ZrTi3Cu2Pd18 in R-3
functional: ML-r2SCAN
plasma frequency ω<sub>p</sub>: 2.97 eV

Ca<sub>13</sub>Ir<sub>2</sub> in #12
functional: ML-r2SCAN
plasma frequency ω<sub>p</sub>: 2.44 eV

Sr<sub>6</sub>ZnIn<sub>2</sub>Ga<sub>4</sub>Rh<sub>2</sub> in #139
functional: ML-r2SCAN
plasma frequency ω<sub>p</sub>: 2.69 eV

CaCdPb in #189
functional: ML-r2SCAN, from the Fermi surface
average plasma frequency: 1.88 eV

TaNiSn in #216
functional: ML-r2SCAN
plasma frequency ω<sub>p</sub>: 3.74 eV

NbCu<sub>3</sub> in #156
functional: ML-r2SCAN
plasma frequency ω<sub>p</sub>: 4.27 eV

Zn<sub>9</sub>Cu<sub>2</sub>Ni<sub>2</sub>Ir<sub>4</sub> in #2
functional: ML-r2SCAN
plasma frequency ω<sub>p</sub>: 4.22 eV

Ti2N2Se in I4/mmm
functional: ML-r2SCAN
plasma frequency ω<sub>p</sub>: 1.88 eV

Fe3CoGe4Ir2Pt2 in Imm2
functional: ML-r2SCAN
plasma frequency ω<sub>p</sub>: 3.19 eV

Ba<sub>6</sub>La<sub>4</sub>Fe<sub>15</sub>Ni<sub>5</sub>Au<sub>2</sub> in #71
functional: ML-r2SCAN
plasma frequency ω<sub>p</sub>: 1.73 eV

La3Ge9Pt3W8 in P-43m
functional: ML-r2SCAN
plasma frequency ω<sub>p</sub>: 1.77 eV

MnV<sub>5</sub>C<sub>4</sub> in #12
functional: ML-r2SCAN
ħω_p (r²SCAN): 2.55 eV